Estimates, from a fitted model

For each compound: ML-estimated heat conductivity [W/(m K)]; ML-estimated Debye characteristic temperature [K]; ML-estimated melting point [K]; ML-estimated volume per atom [Å³]; ML-estimated Young modulus [GPa]
NaLu(MoO4)2 2.81 333 1400 12.98 80
Zr1.6Hf0.4GeC 22.7 449 2400 15.93 240
Ca3NaOsO6 2.87 456 1900 12.60 150
MnISe3 1.21 163 830 28.0 31
cubic NdSbRu [F-43m, No. 216] 8.4 252 1900 22.4 120
CsY(WO4)2 2.52 299 1600 14.11 100
Ba2PtF6 1.50 228 1300 17.04 50
InS2 2.35 248 1100 22.3 60
ZnGeSb2 7.4 259 770 28.1 72
Li2HfSeO6 [R3] 3.32 518 1400 10.49 180
Zn8SiSn3 22.9 270 680 19.90 80
Sr2MgTeO6 3.50 507 2200 12.38 190
Be0.01TeZn0.99 9.4 226 1500 28.0 61
Na5TiN3 3.56 465 1200 14.55 80
ZrO5C5Cl3 3.19 201 560 20.0 16
Zr0.8Ti0.2CoSb 11.6 394 1900 18.27 200
BeAl1.92Cr0.08O4 20.3 1009 2200 8.32 370
Mg2Ge0.5Si0.5 4.09 521 1300 21.5 110
SrFPbSbS3 0.72 211 1100 23.8 50
K3Se4V 0.87 159 980 31.2 17
cubic Zr0.91Ti0.09CoSb [F-43m, No. 216] 12.2 392 1900 18.50 200
TlBr3 (thallic bromide) 0.433 104 430 33.8 15
TbSnHO4 3.23 428 1700 11.62 150
Mg3Si3B2O12 4.21 769 1700 9.59 200
SnC4Se7 1.70 134 520 25.5 14
Cu1.8Sb0.4S0.6 4.76 237 1100 15.78 76
SiAg9InS8 0.264 170 1100 20.7 35
Tl3CdAg3Te7 0.314 131 790 29.4 33
NbCu3Se0.3S3.7 3.19 289 1400 20.4 64
Cs3Ho2I6Cl3 0.423 120 1000 41.0 19
HfWS4 9.1 227 1600 19.86 74
TlCl3 (thallic chloride) 0.77 123 440 28.7 16